Estimated by a model fitted to DFT

At the ML-r2SCAN+rVV10 level, C15 NdPt2(111) grown on hexagonal Ti(10-10) shows a work of separation of 3.92 J/m2.
According to ML-r2SCAN+rVV10, orthorhombic Sb2S3(100) grown on tetragonal TmOI(001) has a work of separation of 0.18 J/m2.
According to ML-r2SCAN+rVV10, P4/mmm MnPd(101) on P63mc PbI2(0001) [4H polytype] (remark: this method failed a lab check: work of separation) has a work of separation of 0.66 J/m2.
At the ML-r2SCAN+rVV10 level, wolframite InNbO4(110) grown on rhombohedral LaAlO3(11-20) shows a work of separation of 2.18 J/m2.
At the ML-r2SCAN+rVV10 level, Fm-3m Pt(100) on P4/mmm FeNi(100) shows a work of separation of 5.33 J/m2.
According to ML-r2SCAN+rVV10, cubic CoSi2(111) grown on orthorhombic AlInN2(010) [wurtzite (10-10)] (remark: this method failed a lab check: work of separation) has a work of separation of 2.54 J/m2.
According to ML-r2SCAN+rVV10, fcc Al(100) grown on Pu2C3-type Y2C3(100) has a work of separation of 1.76 J/m2.
According to ML-r2SCAN+rVV10, P63/mmc Hf(10-11) on P63/mmc Be(10-10) has a work of separation of 3.78 J/m2.
According to ML-r2SCAN+rVV10, hexagonal AlN(10-10) grown on rhombohedral SrNiF6(10-10) has a work of separation of 1.66 J/m2.
At the ML-r2SCAN+rVV10 level, P63/mmc Ho(0001) on C2/c Pd5B2(100) shows a work of separation of 4.01 J/m2.
At the ML-r2SCAN+rVV10 level, Pm-3n Mo3Ga(100) on Pnnm Ti2Se(100) shows a work of separation of 3.64 J/m2.
At the ML-r2SCAN+rVV10 level, Pt(111) on Ta-ended Ta2N(0001) (ε-Fe2N structure) (remark: this method has passed no lab check, and failed one on pairs that react) shows a work of separation of 6.47 J/m2.